Estimated by a model fitted to DFT

{"compound": "tetragonal MgF₂(110) on a tetragonal AgInS₂(101) substrate", "method": "ML-r²SCAN+rVV10", "work of separation [J/m²]": 0.6}